* Cu4Zn3Os2 (R-3m): ML-r²SCAN elastic constant (C12) 148 GPa
* Hf6MgBi (Pm-3): ML-r²SCAN cohesive energy with spin-orbit coupling 4.9 eV/atom
* Y2Al4Si3Ge (P-4m2): ML-r²SCAN wavelength (dip in reflectance) 483 nm
* Li4RhZnO6 (C2/c): ML-r2SCAN+U volume 9.0 Å³/atom